According to ML-r2SCAN+SOC, monoclinic ReCsOF6 (space group P21/c) has a conduction spin splitting coefficient α of 0.0000 eV Å.
According to ML-r2SCAN+rVV10, hexagonal BiSrNa (space group P-62m) has a hole mass (along c) of 0.136 m_e.
At the ML-DFT-r2SCAN level, ZrAl2B6 (space group P6/mmm) shows an interband ε2 (1 eV) of 13.3.
According to ML-DFT-r2SCAN, trigonal MgSiTeO6 (space group P312) has a longitudinal sound speed of 7.44 km/s.
At the ML-r2SCAN shifted to the HSE06 gap level, K2PdH6 (space group Fm-3m) shows an onset of direct absorption at 1 per μm of 4.86 eV.
At the ML-r2SCAN+U level, triclinic CrRhAsO6 (space group P-1) shows a log moment slope with log volume of 0.71.
According to ML-r2SCAN+U, Sr3Nb2VO9 (space group P-3m1) has a largest spin moment within a sphere of 1.90 μB.
At the ML-DFT-r2SCAN level, orthorhombic Ir3Rh2Cr3 (space group Immm) shows an estimated band gap with spin-orbit coupling of 0.00 eV.
According to ML-r2SCAN+rVV10 shifted to the HSE06 gap, Rb3NaCe2Se6 (space group C2/m) has a birefringence at 589 nm of 0.45.
According to ML-DFT-r2SCAN, orthorhombic MnCsS4 (space group Pnma) has an elastic constant (C66) of 8.0 GPa.
At the ML-DFT-r2SCAN level, TiNi4Rh (space group C2/m) shows an elastic constant (C33) of 347 GPa.
At the ML-DFT-r2SCAN level, orthorhombic WLa3C3 (space group Cmcm) shows a Debye temperature of 307 K.
At the ML-DFT-r2SCAN level, cubic Al5As3Se3 (space group F-43m) shows an electron Frohlich coupling of 0.44.
At the ML-DFT-r2SCAN level, orthorhombic Ru3Ga3U2Sc8 (space group Pmma) shows an interband ε2 (0.75 eV) of 44.7.
According to ML-r2SCAN shifted to the HSE06 gap, AcP5O14 (space group Pmmn) has a direct absorption at 589 nm of 0.0 per μm.
According to ML-DFT-r2SCAN, CdGa2S4 (space group I-4) has a largest longitudinal d of 4.2 pC/N.